Estimates from a network trained on simulations for known or invented materials (not first-principles results):

Ca4SrMg5 [P4/mmm]
functional: ML-DFT-r2SCAN
plasma frequency ω_p: 5.05 eV

CoFeP [F-43m, #216]
functional: ML-DFT-r2SCAN
plasma frequency ω_p: 4.61 eV

Pd3Hg5Te [P-4m2]
functional: ML-r2SCAN+rVV10
plasma frequency ω_p: 3.47 eV

Al2IrCo [Immm, #71]
functional: ML-DFT-r2SCAN
plasma frequency ω_p: 4.19 eV

Fe2Zn3Hf2 [C2/m, #12]
functional: ML-DFT-r2SCAN
plasma frequency ω_p: 3.13 eV

CoVTa2HfP2 [Cmm2, #35]
functional: ML-DFT-r2SCAN
plasma frequency ω_p: 2.72 eV

Lu7Zr4ZnSn7P8 [Pnma]
functional: ML-r2SCAN+rVV10, from the Fermi surface
average plasma frequency ω_p: 2.69 eV

Hf2NbFe [Amm2]
functional: ML-DFT-r2SCAN
plasma frequency ω_p: 3.02 eV

AlIr3CaB [P6/mmm, #191]
functional: ML-DFT-r2SCAN
plasma frequency ω_p: 4.64 eV

IrHfAs [P63mc, #186]
functional: ML-DFT-r2SCAN
plasma frequency ω_p: 1.71 eV

ZnY3Ca3Se8 [R-3m, #166]
functional: ML-r2SCAN+rVV10
plasma frequency ω_p: 2.39 eV

Ti2Ga2N [R-3m]
functional: ML-DFT-r2SCAN
plasma frequency ω_p: 4.23 eV